Values estimated by a neural network for known or invented materials (not calculations):

We ran ML-r2SCAN on the (100) facet of LiLuS2O8 [I-4, no. 82] and found that its surface energy is 0.5 J/m2.
We ran an ML model of the study of a defect (r2SCAN, against HSE06's band edges) on a H interstitial defect in Mg3HgS4 [P-43m, no. 215] (remark: further charges may be stable) and found that its defect's formation energy in mid-gap, under the growth that favours it is 1.1 eV.